Estimates, from a fitted model

As a reference point, EuYCuS3 has an ML-estimated indentation hardness of 2.42 GPa.